Neural-network predictions (not first-principles results):

We ran ML-r²SCAN+rVV10 on LaAsP glass (atomic ratio La:As:P = 35:19:46) (remark: a learned potential made the glass) and found that its mass density (ρ) is 5.27 g/cm3.
We ran ML-r²SCAN+rVV10 on Al–Hf–Si–O glass (21.8 at.% Al, 12.6 at.% Hf, 2.6 at.% Si and 63 at.% O) (remark: a learned potential made the glass) and found that its mass density (ρ) is 5.68 g/cm3.
We ran ML-r²SCAN+rVV10 on amorphous Zr74Na26 oxide (remark: a learned potential made the glass) and found that its mass density (ρ) is 4.90 g/cm3.
When In–Ge–Hf–O glass (19.4 at.% In, 11 at.% Ge, 6.2 at.% Hf and 63.4 at.% O) is calculated with ML-r²SCAN+rVV10 (remark: a learned potential made the glass), the mass density (ρ) is 6.61 g/cm3.
When amorphous Zr75Al11Hf8Si6 oxynitride with 23% N is calculated with ML-r²SCAN+rVV10 (remark: a learned potential made the glass), the mass density (ρ) is 5.57 g/cm3.
We ran ML-r²SCAN+rVV10 on SnGeSiSe glass (atomic ratio Sn:Ge:Si:Se = 12:15:18:55) (remark: a learned potential made the glass) and found that its mass density (ρ) is 4.27 g/cm3.
When La–Hf–O–N glass (40.7 at.% La, 4 at.% Hf, 27.6 at.% O and 27.6 at.% N) is calculated with ML-r²SCAN+rVV10 (remark: a learned potential made the glass), the mass density (ρ) is 6.35 g/cm3.
We ran ML-r²SCAN+rVV10 on B–Bi–La–O glass (16.8 at.% B, 14.8 at.% Bi, 8.4 at.% La and 60 at.% O) (remark: a learned potential made the glass) and found that its mass density (ρ) is 6.26 g/cm3.
We ran ML-r²SCAN+rVV10 on amorphous Hf64Mg36 oxynitride with 20% N (remark: a learned potential made the glass) and found that its mass density (ρ) is 7.93 g/cm3.
We ran ML-r²SCAN+rVV10 on In–Ga–Sn–Y–O glass (15.4 at.% In, 12.7 at.% Ga, 8.1 at.% Sn, 2.3 at.% Y and 61.6 at.% O) (remark: a learned potential made the glass) and found that its mass density (ρ) is 6.27 g/cm3.
When Al–P–Si–O glass (24.9 at.% Al, 8.6 at.% P, 2.5 at.% Si and 64 at.% O) is calculated with ML-r²SCAN+rVV10 (remark: a learned potential made the glass), the mass density (ρ) is 2.81 g/cm3.
We ran ML-r²SCAN on non-crystalline TiPdCa (atomic ratio Ti:Pd:Ca = 59:26:15) (remark: a learned potential made the glass) and found that its mass density (ρ) is 5.34 g/cm3.
When Zn–Mg–Ga–Al–O glass (24.9 at.% Zn, 10.4 at.% Mg, 6.6 at.% Ga, 5.2 at.% Al and 52.9 at.% O) is calculated with ML-r²SCAN+rVV10 (remark: a learned potential made the glass), the mass density (ρ) is 4.61 g/cm3.
We ran ML-r²SCAN on non-crystalline WBP (atomic ratio W:B:P = 77:18:5) (remark: a learned potential made the glass) and found that its mass density (ρ) is 16.64 g/cm3.
We ran ML-r²SCAN+rVV10 on amorphous Ga57Ge40Sn3 oxide (remark: a learned potential made the glass) and found that its mass density (ρ) is 4.83 g/cm3.
When non-crystalline ZrMgWNi (atomic ratio Zr:Mg:W:Ni = 33:31:23:13) is calculated with ML-r²SCAN (remark: a learned potential made the glass), the mass density (ρ) is 7.46 g/cm3.
When GeSiSe glass (atomic ratio Ge:Si:Se = 29:14:57) is calculated with ML-r²SCAN+rVV10 (remark: a learned potential made the glass), the mass density (ρ) is 4.15 g/cm3.
When non-crystalline FeNiTaSi (atomic ratio Fe:Ni:Ta:Si = 54:15:9:22) is calculated with ML-r²SCAN (remark: a learned potential made the glass), the mass density (ρ) is 8.38 g/cm3.
When non-crystalline LaPbPdAl (atomic ratio La:Pb:Pd:Al = 51:23:17:9) is calculated with ML-r²SCAN (remark: a learned potential made the glass), the mass density (ρ) is 7.64 g/cm3.
We ran ML-r²SCAN+rVV10 on SiS glass (atomic ratio Si:S = 26:74) (remark: a learned potential made the glass) and found that its mass density (ρ) is 2.05 g/cm3.
When non-crystalline FeCoB (atomic ratio Fe:Co:B = 61:24:15) is calculated with ML-r²SCAN (remark: a learned potential made the glass), the mass density (ρ) is 7.71 g/cm3.
When amorphous Ga38Sn31Zr16Ag15 oxide is calculated with ML-r²SCAN+rVV10 (remark: a learned potential made the glass), the mass density (ρ) is 6.07 g/cm3.
We ran ML-r²SCAN+rVV10 on amorphous Si65Sb13Se22 (remark: a learned potential made the glass) and found that its mass density (ρ) is 3.63 g/cm3.
When amorphous La41Zr35Nb24 oxide is calculated with ML-r²SCAN+rVV10 (remark: a learned potential made the glass), the mass density (ρ) is 5.65 g/cm3.
We ran ML-r²SCAN+rVV10 on amorphous Zn27Si18Te45S10 (remark: a learned potential made the glass) and found that its mass density (ρ) is 4.54 g/cm3.
We ran ML-r²SCAN on non-crystalline GaCoZr (atomic ratio Ga:Co:Zr = 52:32:16) (remark: a learned potential made the glass) and found that its mass density (ρ) is 7.60 g/cm3.
We ran ML-r²SCAN on non-crystalline CoFeSiB (atomic ratio Co:Fe:Si:B = 43:38:5:14) (remark: a learned potential made the glass) and found that its mass density (ρ) is 7.78 g/cm3.
When Zr–La–Si–Ti–O glass (13.6 at.% Zr, 9.4 at.% La, 7 at.% Si, 4.9 at.% Ti and 65.1 at.% O) is calculated with ML-r²SCAN+rVV10 (remark: a learned potential made the glass), the mass density (ρ) is 4.96 g/cm3.
When La–Bi–Ta–Nb–O glass (16.7 at.% La, 10.1 at.% Bi, 5.8 at.% Ta, 3.6 at.% Nb and 63.8 at.% O) is calculated with ML-r²SCAN+rVV10 (remark: a learned potential made the glass), the mass density (ρ) is 7.07 g/cm3.
We ran ML-r²SCAN+rVV10 on amorphous Zn69Ga22Sn9 oxide (remark: a learned potential made the glass) and found that its mass density (ρ) is 5.62 g/cm3.
We ran ML-r²SCAN on non-crystalline WNiB (atomic ratio W:Ni:B = 49:24:27) (remark: a learned potential made the glass) and found that its mass density (ρ) is 14.87 g/cm3.
When non-crystalline FeHfPd (atomic ratio Fe:Hf:Pd = 57:26:17) is calculated with ML-r²SCAN (remark: a learned potential made the glass), the mass density (ρ) is 10.84 g/cm3.